Surrogate-model predictions

crystal  method  remark  W_sep [J/m^2]
hexagonal Ti5Si3 (10-10)/orthorhombic Pd3S (001)  estimated r2SCAN+rVV10  -  4.52
cubic Rb2Te (111)/tetragonal MgSiAs2 (100)  estimated r2SCAN+rVV10  -  0.76
cubic LuMg (100)/rhombohedral CaCN2 (11-20)  estimated r2SCAN+rVV10  this method failed a lab check: work of separation  1.05
cubic LaB6 (111)/P-AuBr (001)  estimated r2SCAN+rVV10  this method failed a lab check: work of separation  0.4
δ-Ni2Si (001)/trigonal TiSe2 (0001)  estimated r2SCAN+rVV10  -  1.13
cubic SrZrO3 (110)/cubic BaSnO3 (110)  estimated r2SCAN+rVV10  -  3.22
orthorhombic BaPdS2 (010)/monoclinic SrSiO3 (11-1)  estimated r2SCAN+rVV10  -  0.69
trirutile MgTa2O6 (100)/cubic BP (100)  estimated r2SCAN+rVV10  -  1.97
Fm-3m LuS(100) on R-3m Bi2Te3(0001)  estimated r2SCAN+rVV10  this method failed a lab check: work of separation  0.87
hexagonal Sr (10-10)/palmierite-type Ba3P2O8 (01-15)  estimated r2SCAN+rVV10  this method failed a lab check: work of separation  0.83
Im-3m W(100) on Pa-3 PdSb2(110)  estimated r2SCAN+rVV10  -  3.71
L10 MnPt (001)/tetragonal Ba3In2O6 (001)  estimated r2SCAN+rVV10  this method failed a lab check: work of separation  1.48